Estimates for ideal, clean interfaces

1. Fm-3m Au(111) on P43212 ZnP2(001): ML-predicted r²SCAN+rVV10 (remark: this method failed a lab check: work of separation) work of separation (WoS) 1.2 J m⁻²